A fitted model's guesses for known or invented materials (not calculations):

crystal	symmetry	theory	remark	result
monoclinic Sr2Ru3O10 (10-1)/triclinic Nb2Se9 (001) interface	-	ML-r2SCAN+rVV10 with HSE06 band edges	this method failed a lab check	Schottky barrier to the valence band 0.62 eV
ordered Bi3Se0.5S0.5	R3m	ML-r2SCAN+rVV10	-	ωp,max 1.51 eV
a-Zn-Sn-Al-O (cation ratio Zn:Sn:Al = 59:32:9)	-	ML-r2SCAN+rVV10	a learned potential made the glass	mean cation coordination number 4.84
Na2SiTeO6	R3	ML-DFT-r2SCAN	-	SOC-corrected formation energy -1.99 eV per atom